tetragonal RbBa2Nb3O10 (No. 123) by ML-r²SCAN => bulk modulus 91 GPa
cubic Np6Cr8C15 (No. 220) by ML-r²SCAN => bulk modulus 179 GPa
monoclinic WNi2 (No. 8) by ML-r²SCAN => bulk modulus 279 GPa
orthorhombic Th3B2Se3 (No. 65) by ML-r2SCAN+rVV10 => bulk modulus 95 GPa